Estimates, from a fitted model

For each compound: ML-estimated polycrystalline bulk modulus [GPa]; ML-estimated thermal conductivity [W/(cm K)]; ML-estimated volume per atom [Å³]; ML-estimated heat of formation [eV/atom]; ML-estimated Debye temperature θ_D [K]
Be4Sn2O7(OH)2 = 122 0.064 8.9 -2.30 608
NaGePd3 = 106 0.255 16.5 -0.47 240
Sr0.6Ba0.4S (Fm-3m, no. 225) = 50.1 0.0378 29 -2.43 280
Fe2Nb2O7 = 154 0.0238 11.5 -2.40 461
K0.8Pt0.2Fe4Sb12 = 86 0.0177 23 -0.13 282
Ga4Si3 = 74 0.0451 19.4 -0.03 374
Rb2CeCl6 = 14.4 0.0102 31 -2.30 157
Ba4SnRuO8 = 113 0.0159 15.9 -2.55 341
HfMn3 (Pm-3m, no. 221) = 127 0.123 14.3 -0.19 348
potassium osmate = 54 0.0222 15.5 -1.56 290
dihafnium nitride = 192 0.249 15.3 -1.39 349
KAl0.1Te1.9O6 = 99 0.0291 14.6 -1.39 361
EuMn2Bi2 = 35.3 0.0336 29 -0.41 174
La2NiN2 = 114 0.062 17.1 -1.27 314
La4Ni2.85Cu0.15O9.78 = 153 0.0261 12.3 -2.75 400
In4Se3Te3 = 24.6 0.0088 33 -0.53 162
RbV4S8 = 32.7 0.0142 21 -1.09 258
Pd15Si4 = 176 0.316 14.3 -0.52 278
Pr0.51Y0.49TaO4 (P42/mnm) = 161 0.0222 13.1 -3.53 426
Ta0.8924Nb0.0276As = 186 0.082 17.3 -0.60 383
SrGd2B2S7 = 57 0.0112 21 -1.61 284
Ce3N4 = 132 0.0456 15.7 -1.65 374
Al1.94In0.06S3 = 83 0.0240 18.0 -1.32 458
Bi1.67Sb0.33Pt = 118 0.058 25 -0.34 200
fluorine = 4.01 0.0233 15.2 -0.22 157
CaCu12 = 118 1.35 13.2 -0.06 333
ScBP2O8 = 75 0.070 11.9 -2.94 599
TiV2 = 138 0.161 15.3 -0.04 293
cesium magnesium fluoride = 44.4 0.0228 16.6 -3.56 324
Re3Zr = 273 0.172 16.4 -0.22 280
Sr2Ca7Cu5Sb2O17 = 103 0.0171 13.6 -2.34 427
Na2Zn(CO3)2 = 64 0.0184 10.8 -1.84 442